Ta2MnRu3 [P4/mmm], (001) surface by ML-RPBE → DFT-RPBE adsorption energy E_ads of H -0.53 eV
HfGeS4 (001) [I4_1/a, #88] by an ML model of the study of adsorption in HSE06 (starting from r2SCAN's structures) → NH3 adsorption energy (HSE06) -0.87 eV
rock-salt DySb (100) by an ML model of the study of adsorption in HSE06+D4 (starting from r2SCAN's structures) → E_ads of CO (HSE06+D4) -0.67 eV
Pd8Si2In [C2/m], (40-1) surface by ML-RPBE → DFT-RPBE adsorption energy E_ads of N 1.16 eV
Ti3Ga2N (111) [P4_132, #213] by ML-RPBE → DFT-RPBE adsorption energy E_ads of H -1.08 eV
TaS3 (010) [P2_1/m, #11] by an ML model of the study of adsorption in HSE06 (starting from r2SCAN+rVV10's structures) → HCOO adsorption energy (HSE06) -0.24 eV
YGaN2 [R-3m], (10-14) surface by ML-RPBE → DFT-RPBE adsorption energy E_ads of N 1.16 eV
ScHfAs2 (110) [P2_1/c, #14] by ML-r2SCAN meta-GGA → E_ads(H) from r2SCAN -0.60 eV
Li2HgBi (110) [F-43m, #216] by ML-r2SCAN meta-GGA → r²SCAN adsorption energy of NH3 -0.89 eV
ThPt2 (001) [I4/mmm, #139] by ML-r2SCAN meta-GGA → r²SCAN adsorption energy of OH -1.01 eV
BaPtIn4 (130) [Cmcm, #63] by ML-r2SCAN meta-GGA → r²SCAN adsorption energy of H2O -0.63 eV
Yb9Mg15Si14 [Cmcm], (130) surface by ML-r2SCAN meta-GGA → E_ads(H) from r2SCAN -0.81 eV